Properties predicted by machine learning for possibly hypothetical materials (not calculations):

ML-r²SCAN gives amorphous Zn52Sr23Si16Ti9 oxide (remark: a learned potential made the glass) a formation energy of -2.5 eV/atom.
ML-r²SCAN predicts that melt-quenched amorphous Si₀.₆₇La₀.₃₃OxNy (N/(N+O) = 0.22) (remark: a learned potential made the glass) has a formation energy of -2.8 eV/atom.
ML-r²SCAN predicts that melt-quenched amorphous Ti₀.₅₈Si₀.₂₈La₀.₁₄O₁.₉₃ (remark: a learned potential made the glass) has a formation energy of -3.1 eV/atom.
ML-r²SCAN predicts that a-(La$_2$O$_3$)$_{0.515}$(SiO$_2$)$_{0.462}$(Ta$_2$O$_5$)$_{0.023}$ (remark: a learned potential made the glass) has a formation energy of -3.5 eV/atom.
ML-r²SCAN predicts that melt-quenched amorphous Si₀.₆₈Y₀.₂₄La₀.₀₅Mg₀.₀₃O₁.₈₂₅ (remark: a learned potential made the glass) has a formation energy of -3.2 eV/atom.
ML-r²SCAN predicts that amorphous Si81Mg19 oxide (remark: a learned potential made the glass) has a formation energy of -2.9 eV/atom.
ML-r²SCAN gives melt-quenched amorphous Si₀.₆₄Al₀.₂La₀.₁₆O₁.₈₂ (remark: a learned potential made the glass) a formation energy of -3.1 eV/atom.
ML-r2SCAN+D3 predicts that melt-quenched amorphous As₂₆Ge₂₇S₃₆Se₁₁ (remark: a learned potential made the glass) has a formation energy of -0.1 eV/atom.